Approximate values from a learned model (not first-principles results)

According to ML-DFT-r2SCAN, Fe63B30Ge7 amorphous alloy (remark: a learned potential made the glass; the modulus is about 15% above a fully relaxed glass's) has a Young's modulus of 188 GPa.
According to ML-DFT-r2SCAN, PbIn23GeAs7S32 (Cm) has an energy of formation of -0.6 eV per atom.
According to ML-DFT-r2SCAN, amorphous 92.3Y2O3-7.7WO3 (mol%) (remark: a learned potential made the glass) has a static dielectric constant of 19.
At the ML-DFT-r2SCAN level, IrS2 (Pnma) shows a hole mass of 1.3 m_e.
According to ML-DFT-r2SCAN, Mg16Sc7Co7NiAg (P-62m, #189) has a plasma frequency of 2.4 eV.
At the ML-DFT-r2SCAN level, Mg6InPo (P4/mmm, #123) shows a plasma frequency of 5.9 eV.
At the ML-DFT-r2SCAN level, a dilute Nb solute in Pu (Im-3m) shows a heat of solution from its element of 0.7 eV.
According to ML-r2SCAN+rVV10, amorphous 49SnO2-24HfO2-21SiO2-6WO3 (mol%) (remark: a learned potential made the glass) has a formation energy of -2.4 eV/atom.
At the ML-DFT-r2SCAN level, the (001) surface of Mo2Al2O9 (C2) shows an ionization potential of 8.4 eV.
At the ML-r2SCAN with HSE06 band edges level, the La3In–ZnO(000-1) interface (remark: this method failed a lab check) shows an electron barrier of -0.2 eV.
At the ML-r2SCAN+U level, Ca2NiO3Br (I4mm, #107) shows a plasma frequency of 1.2 eV.
According to ML-DFT-r2SCAN, the (2-1-12) face of Sc6Ta3C8 (P-31m, #162) has a work function of 3.8 eV.
At the ML-r2SCAN+rVV10 with HSE06 band edges level, P21 HfZrO4(001) [ferroelectric hafnia (100)] on Pnma GaO2H(100) shows a valence offset (film less substrate) of 0.5 eV.
According to ML-r2SCAN+rVV10, amorphous 69.5ZrO2-22Al2O3-8.5HfO2 (mol%) (remark: a learned potential made the glass) has a formation energy of -3.5 eV/atom.
According to ML-r2SCAN+rVV10, Cc Cu2SiSe3(010) on P63/mmc Os(0001) (remark: this method failed a lab check) has a work of separation of 2.6 J/m².
At the ML-r2SCAN with hybrid band edges level, a Ge0.7Ga0.3O1.35N0.34/4H-SiC gate stack (remark: a learned potential made the glass; this method failed a lab check) shows an electron barrier of -0.5 eV.
At the ML-DFT-r2SCAN level, the (30-1) face of Ti2IrS6 (C2/m, #12) shows a surface energy of 0.2 J/m².
At the ML-DFT-r2SCAN level, the (010) surface of AlBO3 (Cc) (from the bulk band edges) shows an ionization potential of 8.6 eV.
According to ML-HSE06 on a learned potential's paths, W diffusing interstitially in Ca2Nb2VRe4W3O18 (P-1, #2) (ion charge: 2, path: the easiest) has a migration barrier of 1.4 eV.
According to ML-DFT-r2SCAN, the (001) face of KSmP2S6 (P21, #4) (from the bulk band edges) (remark: 4f levels left out) has an ionization potential of 5.5 eV.
At the ML-r2SCAN+rVV10 level, ML PtS2 contacted by Ag(110) shows a unrelaxed work of separation of 0.9 J/m².
At the ML-DFT-HSE06 level, the N vacancy in Sr2SbN3 (Cmc21, #36) (remark: further charges may be stable) shows a transition level above valence band (+1/0) of 2.1 eV.
At the ML-DFT-r2SCAN level, a neutral C vacancy in Sc2BC2 (I4/mmm) (C-rich) shows a defect formation energy of 1.8 eV.
According to ML-r2SCAN+rVV10, a-Sn35Al14Se51 (remark: a learned potential made the glass) has a formation energy of -0.4 eV/atom.
At the ML-DFT-r2SCAN level, the (001) face of HfPd2 (I41/amd, #141) shows a work function of 4.3 eV.
At the ML-DFT-r2SCAN level, MnSc16Ge15O56 (R-3m) shows an estimated band gap of 2.8 eV.
According to ML-r2SCAN with HSE06 band edges, the V3Pd–4H-SiC(000-1) interface (remark: this method failed a lab check) has an electron barrier of 1.2 eV.
According to ML-DFT-r2SCAN, silver hexafluoroaluminate (Ag3AlF6) (P2221, #17) has a hole mass of 14 m_e.
At the ML-DFT-r2SCAN level, amorphous SiO2/HfO2 with an oxide layer of 75% Cs and 25% Lu (remark: a learned potential made the glass; this method failed a lab check; the HfO2 is largely crystalline) shows a threshold shift of -1.74 V.
At the ML-DFT-HSE06 level, the (010) face of C4H3KIr2O4 (C2/c, #15) (from the bulk band edges) shows an ionization potential of 5.0 eV.
At the ML-r2SCAN+rVV10 with HSE06 band edges level, the FeAl3Si2(001) [Pbcn]/NiSi3P4(100) [I-42m] contact (remark: this method failed a lab check) shows an electron barrier of 0.6 eV.
According to ML-r2SCAN+U, perovskite yttrium chromite has an estimated band gap of 3.0 eV.